Surrogate-model predictions

We ran ML-predicted HSE06 on I on the O sublattice paired with Ni substituting for In at nearest-neighbour distance in bixbyite In2O3 and found that its equilibrium binding energy at the host's own trapped hole's level is 0.71 eV. We ran ML-HSE06 on a single Ni interstitial paired with an empty B lattice site at nearest-neighbour distance in h-BN and found that its binding energy (positive if they attract) (Fermi level at the conduction band's bottom) is 2.88 eV. When the first-neighbour pair formed by one Cu atom in an interstitial position and Ge occupying one C site in C (space group Fd-3m) is calculated with ML-predicted HSE06, the binding energy for Ge_C(0) + Cu_i(-1) → Ge_C–Cu_i(-1) is 0.49 eV. When the 1NN complex of P on the Ge sublattice with substitutional N on the Ge site in germanium is calculated with estimated HSE06, the charge-neutral pair binding energy is 1.47 eV. We ran estimated HSE06 on one Ge atom in place of a host W atom immediately neighbouring a single Al atom replacing W in 2H-WSe2 and found that its binding energy (positive if they attract) (Fermi level at mid-gap) is -0.22 eV. We ran estimated HSE06 on aluminum substituting for zirconium paired with beryllium in place of one hafnium atom in HfZrO4 (space group Pc) (an ordered alloy) and found that its binding energy (positive if they attract) (Al_Zr(-1) + Be_Hf(0) → Al_Zr–Be_Hf(-1)) is 1.01 eV. We ran ML-HSE06 on a complex of Te substituting for O and an extra, interstitial O atom in hexagonal La2O3 and found that its binding energy (positive if they attract) (Te_O(+6) + O_i(0) → Te_O–O_i(+6)) is 1.94 eV. We ran estimated HSE06 on the Ni_i defect as a nearest neighbour of As on the O sublattice in bixbyite Sc2O3 and found that its complex binding energy, As_O(+1) + Ni_i(+2) → As_O–Ni_i(+3) is 0.45 eV. We ran surrogate HSE06 on a vacancy of In next to a vacancy of Zn in InGaZnO4 (space group P2/m) (an ordered alloy) and found that its energy gain upon v_In(0) + v_Zn(+1) → v_In–v_Zn(+1) is 1.02 eV. When the Mn_Ga-O_P pair in zinc-blende GaP (space group F-43m) is calculated with ML-estimated HSE06, the charge-neutral pair binding energy is 1.91 eV. We ran ML-predicted HSE06 on Sc on Zr's site next to Ta on Si's site in ZrSiO4 (space group I41/amd) and found that its complex binding energy for total charge -2 is 0 eV. We ran ML-predicted HSE06 on a complex of Hf at a La site and Ta substituting for Al in rhombohedral perovskite LaAlO3 and found that its complex binding energy with E_F at the conduction band's bottom is 0.72 eV. We ran ML-predicted HSE06 on a nearest-neighbor pair of P replacing a Sr atom and substitutional La on the Sr sublattice in tetragonal SrTiO3 (space group I4/mcm) and found that its binding energy of the complex formed via La_Sr(+1) + P_Sr(+1) → La_Sr–P_Sr(+2) is 0.01 eV. When the nearest-neighbour configuration of one K atom in an interstitial position and the Te_O substitutional defect in α-quartz SiO2 is calculated with ML-predicted HSE06, the Fermi-level-dependent binding energy at the valence band's top is -1.32 eV. When substitutional Nb on the Ga site and Cu on the Ga sublattice side by side in zinc-blende GaAs is calculated with ML-estimated HSE06, the energy lowering upon pairing, Cu_Ga(-2) + Nb_Ga(0) → Cu_Ga–Nb_Ga(-2) is 0.11 eV. We ran ML-estimated HSE06 on substitutional Se on the S site and Sc at a site normally held by W on neighbouring sites in bulk 2H-WS2 and found that its binding energy with the Fermi level at the valence band's top is 0.01 eV. We ran ML-HSE06 on In on Ga's site next to interstitial Na in β-Ga2O3 (space group C2/m) and found that its binding energy of the neutral pair is 0.05 eV. When a La_Al substitution paired with Mg replacing an Al atom in wurtzite AlN (space group P63mc) is calculated with ML-estimated HSE06, the binding energy at E_F = the conduction band's bottom is 0 eV. We ran ML-predicted HSE06 on Cd on Zn's site next to Te on S's site in cubic ZnS and found that its binding energy (positive if they attract) (Cd_Zn(0) + Te_S(+1) → Cd_Zn–Te_S(+1)) is 0.15 eV. When the Be_i-Li_i complex in monoclinic HfO2 is calculated with ML-HSE06, the binding energy (positive if they attract) (Be_i(0) + Li_i(-1) → Be_i–Li_i(-1)) is 0.79 eV. When a single Be interstitial immediately neighbouring one Ba atom in place of a host Ga atom in wurtzite GaN is calculated with ML-estimated HSE06, the binding energy when E_F lies at mid-gap is 1.61 eV. We ran ML-HSE06 on one Te atom in place of a host Zn atom with Hf on the Zn sublattice as its nearest neighbour in zinc-blende ZnTe and found that its binding energy (positive if they attract) (Hf_Zn(0) + Te_Zn(0) → Hf_Zn–Te_Zn(0)) is 0.53 eV. We ran ML-predicted HSE06 on the Al-on-Si substitution and the I_O substitutional defect on neighbouring sites in Si2N2O (space group Cmc21) and found that its complex binding energy for total charge +1 is 1.78 eV. We ran surrogate HSE06 on substitutional Ge on the Zr site paired with interstitial Be at nearest-neighbour distance in monoclinic ZrO2 and found that its binding energy with the Fermi level at the conduction band's bottom is 0.55 eV. We ran estimated HSE06 on the Ca_Ge-V_O pair in rutile GeO2 (space group P42/mnm) and found that its complex binding energy for total charge -2 is 0.89 eV. We ran ML-estimated HSE06 on a complex of an interstitial O atom and an interstitial Ni atom at nearest-neighbour separation in diamond cubic Si (space group Fd-3m) and found that its binding energy of the neutral pair is 0.36 eV. We ran estimated HSE06 on Ag on Y's site next to Zr on Y's site in bixbyite Y2O3 and found that its complex binding energy for total charge 0 is 0.49 eV. We ran ML-estimated HSE06 on N substituting for C as a nearest neighbour of the Ga-on-C substitution in 4H-SiC and found that its binding energy for all-neutral constituents is 2.71 eV. When the As_Mg-Li_Mg complex in rock-salt MgO is calculated with ML-estimated HSE06, the binding energy when E_F lies at mid-gap is 0.64 eV. We ran ML-estimated HSE06 on the As_O-H_i pair in cuprite Cu2O and found that its neutral-state association energy is 1.15 eV. When substitutional C on the O site next to Ag at a site normally held by Zn in wurtzite ZnO is calculated with ML-HSE06, the binding energy (positive if they attract) (Ag_Zn(0) + C_O(+1) → Ag_Zn–C_O(+1)) is 2.14 eV. We ran ML-HSE06 on I occupying one Te site and one Be atom in place of a host Cd atom side by side in zinc-blende CdTe and found that its pair binding energy at total charge +1 is 0.01 eV.